{"compound": "amorphous S0.7Si0.3", "method": "ML-HSE06", "remark": "a learned potential made the glass", "estimated gap without tail states [eV]": 3.87}
{"compound": "amorphous La0.54Si0.27Sc0.19O1.635", "method": "ML-HSE06", "remark": "a learned potential made the glass", "estimated gap with tail states [eV]": 5.39}
{"compound": "amorphous S78Si22", "method": "ML-r2SCAN+D3", "remark": "a learned potential made the glass", "estimated gap without tail states [eV]": 2.88}
{"compound": "amorphous Ge16Se65Si19", "method": "ML-r2SCAN+D3", "remark": "a learned potential made the glass", "estimated gap without tail states [eV]": 1.95}
{"compound": "amorphous SiAlOxNy (Si:Al = 61:39, O:N = 68:32)", "method": "ML-r2SCAN", "remark": "a learned potential made the glass", "estimated gap with tail states [eV]": 3.64}
{"compound": "amorphous Ga19S10Te71", "method": "ML-HSE06", "remark": "a learned potential made the glass", "estimated gap without tail states [eV]": 1.30}
{"compound": "amorphous ScSiOxNy (Sc:Si = 67:33, O:N = 64:36)", "method": "ML-r2SCAN", "remark": "a learned potential made the glass", "estimated gap with tail states [eV]": 3.03}
{"compound": "amorphous Sc45Al25As18Ti12 oxide", "method": "ML-HSE06", "remark": "a learned potential made the glass", "estimated gap with tail states [eV]": 4.67}